Surrogate-model predictions

## sinoite (Si2N2O), Mo-on-Si substitution paired with the Ga-on-Si substitution at nearest-neighbour distance
ML-estimated HSE06 results
remark: shallow levels aren't counted
ε(-1/-2) above the valence band maximum: 5.44 eV

## In0.5Ga0.5As, with In and Ga in alternate (001) planes (the real alloy is mostly random), interstitial N next to interstitial O
ML-predicted HSE06 results
binding energy evaluated at the conduction band's bottom: 0.52 eV

## beta-Si3N4, single Lu atom replacing Si and Al substituting for Si side by side
ML-predicted HSE06 results
remark: shallow levels aren't counted
transition level above valence band (-1/-2): 1.76 eV

## cubic Y2O3 (Ia-3), Li on the Y sublattice with a single La atom replacing Y as its nearest neighbour
ML-predicted HSE06 results
remark: shallow levels aren't counted
0/-2 level below the conduction band minimum: 4.29 eV

## diamond-cubic germanium, potassium interstitial defect paired with a vanadium interstitial defect
ML-predicted HSE06 results
binding energy Eb (Fermi level at the valence band maximum, > 0 is attractive): -0.21 eV

## β-Ga2O3, Zn at a site normally held by Ga with C at an interstitial site as its nearest neighbour
ML-estimated HSE06 results
binding energy at E_F = the conduction band's bottom: 0.32 eV

## BeO, W_Be–V_Be pair [0], wurtzite
ML-predicted HSE06 results
diffusion barrier: 2.89 eV

## 4H-SiC (P63mc), C_Si substitutional defect immediately neighbouring one Cu atom in an interstitial position
ML-estimated HSE06 results
binding energy (positive if they attract) (Fermi level at the conduction band's bottom): 1.47 eV

## SiGe, ordered as zinc blende (the real alloy is random), Au on Si's site next to interstitial F
ML-HSE06 results
charge-neutral pair binding energy: 0.99 eV

## HfZrO4 (Pc), nearest-neighbor pair of an extra, interstitial nitrogen atom and a Li_i interstitial, an ordered alloy
ML-HSE06 results
remark: shallow levels aren't counted
thermodynamic 0/-1 level above the valence band: 5.33 eV

## C (Fd-3m), Mg on C's site next to Zn on C's site
ML-estimated HSE06 results
reaction energy gain for Mg_C(0) + Zn_C(-1) → Mg_C–Zn_C(-1): 5.71 eV

## hexagonal La2O3, 1NN complex of Te substituting for O with the Al_La substitutional defect
surrogate HSE06 results
remark: shallow levels aren't counted
transition level for +6/+4 relative to the VBM: 0.88 eV

## BN (F-43m), complex of a Li interstitial and an extra, interstitial Na atom
surrogate HSE06 results
remark: shallow levels aren't counted
E(+2/0) − E_VBM: 4.33 eV

## alpha-quartz SiO2 (P3221), Sn on Si's site next to interstitial vanadium (V, which isn't a vacancy)
ML-HSE06 results
pairing energy for Sn_Si⁻¹ + vanadiumᵢ⁻¹ ⇌ (Sn_Si–vanadiumᵢ)⁻² (energy cost of separating the pair): 0.81 eV

## zinc-blende BAs, complex of substitutional carbon on the arsenic sublattice and substitutional copper on the boron sublattice
ML-HSE06 results
binding energy (positive if they attract) (Fermi level at mid-gap): 0.2 eV

## AlAs (F-43m), interstitial Lu diffusion, zinc-blende, charge +3
ML-HSE06 results
migration energy: 1.64 eV